Neural-network predictions (not calculations)

With ML-r2SCAN+rVV10, we obtain for the (010) surface of As2O3 (P21/c) an ionization potential of 6.24 eV. Calculations on the (100) face of Zn(H₂PO₄)₂ (C2/c) with ML-r2SCAN+U+rVV10 yield an ionization potential of 8.11 eV. With ML-r2SCAN+U, we obtain for the (001) face of NiAl₂O₄ (Cm) an ionization potential of 6.64 eV. With ML-r2SCAN, we obtain for the (100) face of Ga₂RuO₅ (P2₁/c) an ionization potential of 5.60 eV.